Machine-learning estimates, not calculations

Fd-3m Ge(100) on R-3m CuInO2(01-12) / ML-r²SCAN+rVV10 / work of separation 1.2 J m-2
P-3m1 CaMg2Bi2(0001) on R-3 SbI3(01-12) / ML-r²SCAN+rVV10 / work of separation 0.6 J m-2
Fm-3m KI(110) on P-4m2 AlInAs2(112) [zincblende (110)] / ML-r²SCAN+rVV10 / work of separation 0.3 J m-2
tetragonal Pd₄S(001)/4H SiC(112̄0) stack / ML-r²SCAN+rVV10 (remark: this method failed a lab check: work of separation) / work of separation 3.6 J m-2